Estimates, from a fitted model

# ML-estimated band-gap energy [eV]
Sr$_{9}$Eu$_{5}$Pt$_{2}$O$_{18}$ is 2.3
CeCuO2 is 2.5
BiCuOS$_{0.6}$Se$_{0.4}$ is 0.9
Ti$_{0.98}$P$_{0.02}$O$_{2}$ is 3.2
Ag$_{1.6}$K$_{0.4}$InAlTe$_{4}$ is 1.3
Cr$_{0.15}$Hg$_{0.85}$Br [No. 139] is 1.7
Hg$_{2}$Re$_{6}$S$_{11}$ is 1.1
Si(Zn$_{2}$S$_{3}$)$_{2}$ is 3.6
Ba$_{0.9}$Sr$_{0.1}$LiSbSe$_{3}$ is 1.7
Zn$_{1.6}$Ni$_{0.4}$NF is 2.9
Y2Cd2Se4S is 2.1
Cs0.95Rb0.05Zn2S3 is 3.5
Nb$_{0.02}$Ta$_{0.98}$NO is 2.3
Sr$_{2}$Zn$_{0.83}$Ni$_{0.17}$TeO$_{6}$ is 4.1
InAs0.01P0.99 is 1.4
MgSnCu1.63Ag0.37S4 is 1.7
Cs2TeF6 is 5.1
Ba2TaCrO6 is 2.6
Rb1.54Cu0.49Ti7.51O16 is 2.5
BO$_{4}$S$_{4}$Cl$_{3}$ is 3.7
Na4SiS4 is 3.7
Co$_{2}$Fe$_{3}$Se$_{4}$ is 0.71
Pd$_{0.7}$Pt$_{0.3}$S$_{2}$ is 0.71
CaMn0.95Cd0.05O2 is 3.5
Na$_{1.92}$Cs$_{0.08}$Se is 2.2
Ag2ZnGeSe4 is 1.6
Ba$_{0.98}$La$_{0.02}$GeO$_{3}$ is 4.9
GePbSe$_{3}$ is 1.6
HgGa$_{4}$Sb$_{4}$S is 0.59
Cd$_{0.994}$As$_{0.006}$O is 2.5
La0.2Ce0.8Mg2H7Pd is 1.3
KAl3P2Se10 is 2.6